The numbers that follow are not calculations or measurements: all are machine-learned estimates of what the specified method would give. Some random noise has been added.

For a zirconium substitutional neighboring a vanadium interstitial in Si, the ML-predicted HSE06 E_bind for neutral defects (isolated defects minus complex) is about 1.7 eV.
For tungsten (110)/zirconia (110) (polar orthorhombic hafnia structure) with 8.1e14 atoms/cm² of Cl between film and substrate (remark: this method failed a lab check: a work of adhesion's change between two substrates), the relaxed film-substrate work of separation expected from ML-predicted r2SCAN+rVV10 is 0.5 J/m2.
The predicted work of separation for a layer of ruthenium aluminide (110) on a substrate of W-terminated tungsten carbide (0001) (tungsten carbide type) with Si at 0.62 monolayer coverage sandwiched between them (remark: this method has passed no lab check, and failed one on pairs that react), using ML-predicted r2SCAN+rVV10, is 4.0 J/m2.
Question: For the silver (111)-on-molybdenum monoboride (110) (α-MoB type) interface carrying 8.9 atoms/nm² of Ti (remark: this method has passed no lab check, and failed one on pairs that react), what is the work of separation (relaxed separated slabs minus the joined interface, per unit area, with the impurity on its preferred side) in ML-predicted r2SCAN+rVV10? Answer: 2.6 J/m2.
Our ML-predicted HSE06 estimate of the incremental interstitial binding energy for diamond cubic Si (No. 227) containing a single Nb interstitial attached to the C3V cluster (remark: all defects neutral) is about 4.1 eV.
If you need the E_b (isolated defects minus complex) for neutral defects for a Si atom occupying a Ga lattice site adjacent to an interstitial Li atom in beta-Ga2O3 (C2/m, #12), ML-predicted HSE06 gives 0.0 eV.
For a Cr dopant on a Ge site adjacent to a vanadium dopant on a Si site in zincblende GeSi (No. 216, an ordered alloy), we find the ML-predicted HSE06 binding energy (neutral pair from neutral constituents, positive if bound) to be 2.9 eV.
ML-predicted HSE06 predicts the E_b (neutral defects, energy released on pairing) for a nitrogen–indium defect pair (N(i)–In(Si)) in Si-I to be 0.7 eV.
ML-predicted HSE06 predicts the binding energy (positive if they attract) (between neutral defects) for a pair made of a substitutional hydrogen impurity at the oxygen site and hafnium in an interstitial position in B1 magnesia to be 3.42 eV.
For nickel monoaluminide (110) on zirconium monosilicide (111) (FeB type) with Zr at 0.56 monolayer coverage trapped beneath the film (remark: not checked against measurements), the impurity-modified work of separation expected from ML-predicted r2SCAN is 3.1 J/m2.
Turning to a single N atom replacing Si where gadolinium monosilicide (FeB type) meets SiGe (001) (remark: an idealized interface), the ML-predicted r2SCAN solute segregation energy (energy with the dopant at its preferred interface site less that with it in the semiconductor) amounts to -6.0 eV.
In this work, the relaxed work of separation (cost per unit area of detaching the film, with the impurity on the more favourable face) for silver (111) on nickel disilicide (111) (fluorite type) with 8.0e14 atoms/cm² of O where the two meet (remark: this method has passed no lab check, and failed one on pairs that react) at the ML-predicted r2SCAN+rVV10 level is 1.44 J/m2.
[ML-predicted HSE06] The Eb (> 0 is attractive) for neutral pair from neutral constituents for Ni on Sn's site next to Y on Sn's site in rutile SnO2 (P42/mnm) is about 0.4 eV.
[ML-predicted r2SCAN] The interfacial work of separation for tin (100) bonded to dinickel silicide (210) (Co2Si type) with B at a coverage of 3/4 ML in between (remark: not checked against measurements) is 1.0 J/m2.
The entry for the P_O-Ba_Al complex in rhombohedral LaAlO₃ records the ML-predicted HSE06 E_bind (energy cost of separating the pair) for neutral defects as about 1.5 eV.
For the neutral-interstitial binding energy of a vacancy decorated with four Sn on adjacent substitutional sites in germanium (Ge) after capturing a single vanadium interstitial, ML-predicted HSE06 yields 2.45 eV.
According to ML-predicted HSE06, the binding energy (positive if bound) for neutral pair from neutral constituents for a substitutional Y dopant neighboring a substitutional Bi dopant in silicon equals about 1.91 eV.
